A fitted model's guesses for real and hypothetical materials (not calculations)

| Compound | Symmetry | Case | Functional | Remark | Result |
|---|---|---|---|---|---|
| InCo2 | Fdd2 | - | ML-r²SCAN | - | bulk modulus B 125 GPa |
| RbLiBeTe2 | I-4m2 | - | ML-TASK | - | estimated Eg 3.4 eV |
| tetragonal LaNb13Sn2Pd5 | I4/mmm | - | ML-r²SCAN | - | unscreened plasma frequency 3.2 eV |
| ZnSe0.5625Te0.4375/Al0.125Ga0.875As0.8125P0.1875 heterostructure, pseudomorphic on InP(001) | - | - | ML-HSE06 + SOC | this method failed a lab check | ΔEv (first layer relative to the second layer) -0.5 eV |
| monoclinic C7H7N5 | P2_1/c | - | ML-r²SCAN | - | electronic contribution to the dielectric constant from r2SCAN 3.0 |
| tetragonal Pr2Ni2In | P4/mbm | - | ML-r²SCAN | - | bulk modulus B 74 GPa |
| cubic Sn | Fd-3m | Ge at infinite dilution | ML-r²SCAN | - | solution energy relative to the elemental solute 0.3 eV |
| orthorhombic FeNiB(101) | Pnma | - | ML-RPBE | - | RPBE ΔE_ads(*S) -1.7 eV |